ML estimates for possibly hypothetical materials (not first-principles results).

Q: What does ML-r2SCAN give for B₆O₁₂Re [#2]?
A: The hole Fröhlich coupling constant is 5.6.